{"formula": "cubic Mg-Sc-Ru-Ir compound MgScRuIr", "sg": "F-43m", "xc": "ML-r2SCAN", "cohesive energy Ec including the spin-orbit interaction [eV atom⁻¹]": 5.04}
{"formula": "orthorhombic Fe-Co-Al compound FeCo4Al2", "sg": "Cmmm", "xc": "ML-r2SCAN", "reflectivity at 633 nm [%]": 54.3}
{"formula": "Cu3Au(111) on SiO2(100) (rutile structure)", "xc": "ML-r²SCAN+rVV10", "interfacial distance [angstrom]": 2.79}
{"formula": "monoclinic K1 Nd2 O6 P1", "sg": "C2/m", "xc": "ML-r2SCAN", "polaronic electron mass [m₀]": 2.06}